At the ML-r2SCAN+U level, Sc4Cr2O9 [P-3c1] (at 300 K) shows an upper cut-off frequency enclosing 50% of the integrated spectral thermal conductivity κ(ω) of 87.2 1/cm.
According to ML-r2SCAN+rVV10, AgCl$_6$Np [No. 12] (at T = 300 K) has an upper cut-off frequency enclosing 50% of the integrated spectral thermal conductivity κ(ω) of 26.4 1/cm.
At the ML-r2SCAN level, Ba$_2$IO$_6$Rb [No. 225] (at T = 300 K) shows an upper cut-off frequency enclosing 50% of the integrated spectral thermal conductivity κ(ω) of 66.6 1/cm.
At the ML-r2SCAN+U level, B$_2$HLiO$_6$Sn$_2$ [No. 2] (at T = 300 K) shows an upper cut-off frequency enclosing 50% of the integrated spectral thermal conductivity κ(ω) of 38.8 1/cm.
According to ML-r2SCAN+rVV10, DyLaTe$_3$ [No. 63] (at T = 300 K) has an upper cut-off frequency enclosing 50% of the integrated spectral thermal conductivity κ(ω) of 40.0 1/cm.
At the ML-r2SCAN level, CaPtIrO6 [P312] (at 300 K) shows an upper cut-off frequency enclosing 50% of the integrated spectral thermal conductivity κ(ω) of 73.2 1/cm.
At the ML-r2SCAN+rVV10 level, Cs$_2$K$_4$Mg$_2$O$_5$ [No. 12] (at T = 300 K) shows an upper cut-off frequency enclosing 50% of the integrated spectral thermal conductivity κ(ω) of 48.1 1/cm.
At the ML-r2SCAN level, C$_9$Li$_9$O$_{37}$Y$_{11}$ [No. 40] (at T = 300 K) shows an upper cut-off frequency enclosing 50% of the integrated spectral thermal conductivity κ(ω) of 57.2 1/cm.
According to ML-r2SCAN+U+rVV10, Cl$_8$MgMn$_3$ [No. 166] (at T = 300 K) has an upper cut-off frequency enclosing 50% of the integrated spectral thermal conductivity κ(ω) of 48.7 1/cm.
According to ML-r2SCAN+U, LiNi$_2$O$_5$P [No. 109] (at T = 300 K) has an upper cut-off frequency enclosing 50% of the integrated spectral thermal conductivity κ(ω) of 66.5 1/cm.
According to ML-r2SCAN+U, BiMn$_2$O$_5$ [No. 189] (at T = 300 K) has an upper cut-off frequency enclosing 50% of the integrated spectral thermal conductivity κ(ω) of 57.7 1/cm.
At the ML-r2SCAN level, B$_6$Ba$_2$MgO$_{12}$ [No. 148] (at T = 300 K) shows an upper cut-off frequency enclosing 50% of the integrated spectral thermal conductivity κ(ω) of 54.9 1/cm.
At the ML-r2SCAN+rVV10 level, Na$_2$SiTe$_6$Th$_2$ [No. 62] (at T = 300 K) shows an upper cut-off frequency enclosing 50% of the integrated spectral thermal conductivity κ(ω) of 24.8 1/cm.
At the ML-r2SCAN+rVV10 level, ordered Ba$_{0.5}$Sr$_{1.5}$S$_3$ [No. 11] (at T = 300 K) shows an upper cut-off frequency enclosing 50% of the integrated spectral thermal conductivity κ(ω) of 41.8 1/cm.
According to ML-r2SCAN+rVV10, ordered Mg$_{0.2}$Zn$_{0.8}$Te [No. 2] (at T = 300 K) has an upper cut-off frequency enclosing 50% of the integrated spectral thermal conductivity κ(ω) of 29.0 1/cm.
According to ML-r2SCAN+rVV10, GeInS [No. 166] (at T = 300 K) has an upper cut-off frequency enclosing 50% of the integrated spectral thermal conductivity κ(ω) of 52.6 1/cm.